Na2BeTiO4 (I-4) by ML-r²SCAN shifted to the HSE06 gap → zero-frequency electronic refractive index 1.74
Bi15GaV16O64 (I-4m2, no. 119) by ML-r²SCAN shifted to the HSE06 gap+SOC → zero-frequency electronic refractive index 2.27
Fe2O(NO3)4 (C2, no. 5) by ML-r²SCAN+U shifted to the HSE06 gap → zero-frequency electronic refractive index 1.78
CsScSbH (P3m1, no. 156) by ML-r²SCAN+rVV10 shifted to the HSE06 gap → zero-frequency electronic refractive index 2.70
C6H4MoN6O8Zn2 (I-42m) by ML-r²SCAN+rVV10 shifted to the HSE06 gap → zero-frequency electronic refractive index 1.73
arsenic oxychloride (AsOCl) (P21/c, no. 14) by ML-r²SCAN shifted to the HSE06 gap → zero-frequency electronic refractive index 1.96
Pb12H12Cl4N2Pt (Pm, no. 6) by ML-r²SCAN+rVV10 shifted to the HSE06 gap → zero-frequency electronic refractive index 2.73
YAu3S3 (P63/mmc) by ML-r²SCAN+rVV10 shifted to the HSE06 gap → zero-frequency electronic refractive index 2.78